Machine-learning estimates for real and hypothetical materials (not calculations).

Crystal  Method  Remark  W_sep [J/m^2]
InGaAs₂(100) (P4̄m2) [zincblende (110)] deposited on cesium hexachloroplumbate(IV) (110) (Fm3̄m)  ML-r²SCAN+rVV10  this method failed a lab check  0.70
Cu₂SiS₃(010) (Cc) deposited on tin dioxide (110) (P4₂/mnm)  ML-r²SCAN+rVV10  this method failed a lab check  1.14
Ni₃Sn₄(001) (C2/m) deposited on iridium triantimonide (110) (Im3̄)  ML-r²SCAN+rVV10  this method failed a lab check  1.76
iridium(100) (Fm3̄m) deposited on aluminum monotelluride (100) (Pnnm)  ML-r²SCAN+rVV10  this method failed a lab check  2.58